Surrogate-model predictions

[ML-predicted r2SCAN+rVV10] orthorhombic CaBr2 (110) covered by hexagonal close-packed Os (10-10) (remark: this method failed a lab check: work of separation): separation work = 0.52 J/m²
[ML-predicted r2SCAN+rVV10] tetragonal NbP (101) covered by rhombohedral Ni3Se2 (01-12): separation work = 2.7 J/m²
[ML-predicted r2SCAN+rVV10] P21212 Pd7Se4(110) on Pnma PdSi(111): separation work = 2.72 J/m²
[ML-predicted r2SCAN+rVV10] wolframite-type InNbO4 (010) covered by orthorhombic GdAlO3 (001): separation work = 1.73 J/m²
[ML-predicted r2SCAN+rVV10] cubic LaTe (100) covered by hexagonal HfB2 (0001): separation work = 2.43 J/m²
[ML-predicted r2SCAN+rVV10] pyroxene-type BiGaO3 (100) covered by C49 ZrSi2 (010) (remark: this method failed a lab check: work of separation): separation work = 2.7 J/m²
[ML-predicted r2SCAN+rVV10] hexagonal Si3N4 (0001) covered by cubic PbSe (111): separation work = 1.33 J/m²
[ML-predicted r2SCAN+rVV10] cubic Cs2SnCl6 (111) covered by rhombohedral Sr2NI (0001): separation work = 0.15 J/m²
[ML-predicted r2SCAN+rVV10] P-6m2 TaN(10-10) on Cmc21 BaMgF4(010) (remark: this method failed a lab check: work of separation): separation work = 0.48 J/m²
[ML-predicted r2SCAN+rVV10] P63/mmc Mo2GaC(0001) on R-3m RbLuO2(0001) (remark: this method failed a lab check: work of separation): separation work = 0.44 J/m²
[ML-predicted r2SCAN+rVV10] wurtzite-derived Zn2PN3 (100) covered by monoclinic Nb2O5 (100): separation work = 1.75 J/m²
[ML-predicted r2SCAN+rVV10] cubic Si (111) covered by rhombohedral B6As (10-11): separation work = 2.48 J/m²
[ML-predicted r2SCAN+rVV10] scheelite HfGeO4 (001) covered by tetragonal HfSiS (001) (remark: this method failed a lab check: work of separation): separation work = 1.34 J/m²
[ML-predicted r2SCAN+rVV10] hexagonal CdSe (11-20) covered by hexagonal MoP (10-10) (remark: this method failed a lab check: work of separation): separation work = 0.75 J/m²
[ML-predicted r2SCAN+rVV10] tetragonal ZnF2 (100) covered by orthorhombic NbB (001) (remark: this method failed a lab check: work of separation): separation work = 1.84 J/m²
[ML-predicted r2SCAN+rVV10] hexagonal WN (0001) covered by hexagonal LiPd (0001): separation work = 5 J/m²
[ML-predicted r2SCAN+rVV10] orthorhombic Bi2GeO5 (100) covered by tetragonal Si3Ge (110) [diamond structure (100)]: separation work = 3.14 J/m²
[ML-predicted r2SCAN+rVV10] cubic CoAl (110) covered by cubic Mo3Ga (111): separation work = 3.89 J/m²
[ML-predicted r2SCAN+rVV10] cubic CsCl (110) covered by tetragonal Ba2Nb5O9 (001) (remark: this method failed a lab check: work of separation): separation work = 0.53 J/m²
[ML-predicted r2SCAN+rVV10] monoclinic Sr2B2O5 (001) covered by trigonal Si3N4 (10-10): separation work = 2.35 J/m²
[ML-predicted r2SCAN+rVV10] cubic NiMnSb (111) covered by fcc Cu (111): separation work = 2.83 J/m²
[ML-predicted r2SCAN+rVV10] I4mm BaSrTi2O6(110) [perovskite (100)] on P-3m1 Mg3Sb2(0001): separation work = 1.46 J/m²
[ML-predicted r2SCAN+rVV10] P-3m1 Ta2C(01-11) on P4mm PbTiO3(100) (remark: this method failed a lab check: work of separation): separation work = 2.41 J/m²
[ML-predicted r2SCAN+rVV10] full-Heusler Co2FeAl (111) covered by cubic LaSn3 (111): separation work = 2.95 J/m²